Li1 P1 Sn1 (P6$_3$mc, hexagonal) / ML-r2SCAN+rVV10 and r2SCAN / hole polaron mass 0.49 m_e
GaSnO(BO3) (Pnma) / ML-r²SCAN / hole polaron mass 3.32 m_e
BaSiN2 (Pbca) / ML-r²SCAN / hole polaron mass 4.1 m_e
Ca2 N1 Sb1 Zn1 (P2$_1$/m, monoclinic) / ML-r2SCAN+rVV10 and r2SCAN / hole polaron mass 0.229 m_e